Approximate values from a learned model for real and hypothetical materials (not calculations).

## amorphous Cr62Li16P12B10 oxide
ML-r2SCAN+rVV10 results
remark: a learned potential made the glass
formation energy: -2.20 eV/atom

## amorphous Zr₀.₄₉Si₀.₂₅Mg₀.₁₇Al₀.₀₉O₁.₁₉N₀.₄
ML-r2SCAN+rVV10 results
remark: a learned potential made the glass
formation energy: -2.83 eV/atom

## amorphous Si58Sc42 oxide
ML-r2SCAN+rVV10 results
remark: a learned potential made the glass
formation energy: -3.27 eV/atom

## amorphous Hf85V15 oxide
ML-r2SCAN+rVV10 results
remark: a learned potential made the glass
formation energy: -3.58 eV/atom

## amorphous (Y₂O₃)₀.₄₃₅(La₂O₃)₀.₃₀₄(ZrO₂)₀.₁₇₄(SiO₂)₀.₀₈₇
ML-r2SCAN+rVV10 results
remark: a learned potential made the glass
formation energy: -3.75 eV/atom

## amorphous Si49Ti46La5 oxynitride with 12% N
ML-r2SCAN+rVV10 results
remark: a learned potential made the glass
formation energy: -2.91 eV/atom

## amorphous Zn74La26 oxide
ML-r2SCAN+rVV10 results
remark: a learned potential made the glass
formation energy: -2.17 eV/atom

## amorphous In₂O₃–Ga₂O₃–ZnO (30 mol% In₂O₃, 23.8 mol% Ga₂O₃, 46.2 mol% ZnO)
ML-r2SCAN+rVV10 results
remark: a learned potential made the glass
formation energy: -1.79 eV/atom

## amorphous (SiO₂)₀.₇₉(CaO)₀.₁₈₅(B₂O₃)₀.₀₂₆
ML-r2SCAN+rVV10 results
remark: a learned potential made the glass
formation energy: -3.02 eV/atom

## amorphous Ge26Ca23Se25S26
ML-r2SCAN+rVV10 results
remark: a learned potential made the glass
formation energy: -0.88 eV/atom

## amorphous (ZnO)₀.₅₈₈(Al₂O₃)₀.₁₇₆(TeO₂)₀.₁₆₅(SiO₂)₀.₀₇₁
ML-r2SCAN+rVV10 results
remark: a learned potential made the glass
formation energy: -2.19 eV/atom

## amorphous Si₀.₅₈La₀.₃₅Al₀.₀₇O₁.₄₂N₀.₂₅
ML-r2SCAN+rVV10 results
remark: a learned potential made the glass
formation energy: -3.00 eV/atom

## amorphous Ge₆Sb₁₅Se₇₉ (at.%)
ML-r2SCAN+rVV10 results
remark: a learned potential made the glass
formation energy: -0.05 eV/atom

## amorphous Sb41Ga8Se51
ML-r2SCAN+rVV10 results
remark: a learned potential made the glass
formation energy: -0.22 eV/atom

## amorphous (SiO₂)₀.₈₆₃(Ta₂O₅)₀.₀₉₃(MgO)₀.₀₄₄
ML-r2SCAN+rVV10 results
remark: a learned potential made the glass
formation energy: -2.96 eV/atom

## amorphous Si₀.₆Y₀.₁₆Mg₀.₁₄Al₀.₁O₀.₆₄N₀.₇₂
ML-r2SCAN+rVV10 results
remark: a learned potential made the glass
formation energy: -2.11 eV/atom

## amorphous (In₂O₃)₀.₄₁₈(GeO₂)₀.₅₈₂
ML-r2SCAN+rVV10 results
remark: a learned potential made the glass
formation energy: -1.77 eV/atom

## amorphous Co₂₃B₆₀N₇H₁₀ (at.%, ρ = 2.339 g/cm³)
ML-r2SCAN+rVV10 results
remark: a learned potential made the glass
formation energy: 0.04 eV/atom

## amorphous (Nb₂O₅)₀.₆(Al₂O₃)₀.₄
ML-r2SCAN+rVV10 results
remark: a learned potential made the glass
formation energy: -2.96 eV/atom

## amorphous Al₀.₆₈Ti₀.₃₂O₀.₇₆N₀.₆
ML-r2SCAN+rVV10 results
remark: a learned potential made the glass
formation energy: -2.40 eV/atom

## amorphous Ta₅₇B₄₃ (at.%, ρ = 2.050 g/cm³)
ML-r2SCAN+rVV10 results
remark: a learned potential made the glass
formation energy: -0.25 eV/atom

## amorphous Si57B33Co10 oxide
ML-r2SCAN+rVV10 results
remark: a learned potential made the glass
formation energy: -2.77 eV/atom

## amorphous Al71B19Si10 oxynitride with 33% N
ML-r2SCAN+rVV10 results
remark: a learned potential made the glass
formation energy: -2.40 eV/atom

## amorphous Ba₀.₄Hf₀.₃₉Si₀.₂₁O₀.₆₄N₀.₆₄
ML-r2SCAN+rVV10 results
remark: a learned potential made the glass
formation energy: -2.36 eV/atom